# Machine-learning estimates for possibly hypothetical materials (not first-principles results)

a-La₀.₆₅Sc₀.₃₅O₁.₁₄₇N₀.₂₃₅ by ML-r2SCAN+rVV10 (remark: a learned potential made the glass) -> dens. 5.57 g cm⁻³
amorphous Si61Hf15Sc13Ti11 oxide by ML-r2SCAN+rVV10 (remark: a learned potential made the glass) -> dens. 3.54 g cm⁻³
amorphous Zn68As32 oxide by ML-r2SCAN+rVV10 (remark: a learned potential made the glass) -> dens. 5.10 g cm⁻³
amorphous Si98N2 oxynitride with 85% N by ML-r2SCAN+rVV10 (remark: a learned potential made the glass) -> dens. 3.01 g cm⁻³
amorphous Te69Ge16Zn15 oxide by ML-r2SCAN+rVV10 (remark: a learned potential made the glass) -> dens. 5.36 g cm⁻³
a-Sb₂₈S₆₇Se₅ by ML-r2SCAN+rVV10 (remark: a learned potential made the glass) -> dens. 3.64 g cm⁻³
amorphous 54.3HfO₂–17.9La₂O₃–22.2SiO₂–5.6Ta₂O₅ (mol%) by ML-r2SCAN+rVV10 (remark: a learned potential made the glass) -> dens. 7.12 g cm⁻³
amorphous Si71B19Al8Ca2 oxide by ML-r2SCAN+rVV10 (remark: a learned potential made the glass) -> dens. 2.18 g cm⁻³
amorphous 40HfO₂–39ZrO₂–21TiO₂ (mol%) by ML-r2SCAN+rVV10 (remark: a learned potential made the glass) -> dens. 6.83 g cm⁻³
amorphous 50.4B₂O₃–37.6SiO₂–12ZrO₂ (mol%) by ML-r2SCAN+rVV10 (remark: a learned potential made the glass) -> dens. 2.24 g cm⁻³
amorphous Co85Ti15 oxide by ML-r2SCAN+rVV10 (remark: a learned potential made the glass) -> dens. 5.31 g cm⁻³
Fe₅₆B₁₇P₂₂Ga₅ metallic glass by ML-DFT (r2SCAN) (remark: a learned potential made the glass) -> dens. 6.54 g cm⁻³
amorphous Co73W27 by ML-DFT (r2SCAN) (remark: a learned potential made the glass) -> dens. 12.66 g cm⁻³
amorphous Si60Ba30La10 oxide by ML-r2SCAN+rVV10 (remark: a learned potential made the glass) -> dens. 3.96 g cm⁻³
amorphous 60.9TiO₂–14.9Nb₂O₅–16.1GeO₂–8HfO₂ (mol%) by ML-r2SCAN+rVV10 (remark: a learned potential made the glass) -> dens. 4.52 g cm⁻³
amorphous 51.9SiO₂–19Al₂O₃–21.5CaO–7.6B₂O₃ (mol%) by ML-r2SCAN+rVV10 (remark: a learned potential made the glass) -> dens. 2.56 g cm⁻³
Fe₆₆Co₁₃B₁₁P₁₀ metallic glass by ML-DFT (r2SCAN) (remark: a learned potential made the glass) -> dens. 7.35 g cm⁻³
a-Ga₁₆Te₈₀Se₄ by ML-r2SCAN+rVV10 (remark: a learned potential made the glass) -> dens. 5.52 g cm⁻³
a-Fe₆₀B₂₁Si₁₉ by ML-DFT (r2SCAN) (remark: a learned potential made the glass) -> dens. 6.60 g cm⁻³
amorphous Sb41Sn13Se46 by ML-r2SCAN+rVV10 (remark: a learned potential made the glass) -> dens. 5.61 g cm⁻³
a-Ta₃₅Ga₁₃Te₅₂ by ML-r2SCAN+rVV10 (remark: a learned potential made the glass) -> dens. 8.43 g cm⁻³
a-Zn₄₂Te₅₅S₃ by ML-r2SCAN+rVV10 (remark: a learned potential made the glass) -> dens. 5.40 g cm⁻³
a-Sb₂₄Se₅₇S₁₉ by ML-r2SCAN+rVV10 (remark: a learned potential made the glass) -> dens. 4.53 g cm⁻³
a-W₆₆N₁₅Hf₁₉ by ML-DFT (r2SCAN) (remark: a learned potential made the glass) -> dens. 16.26 g cm⁻³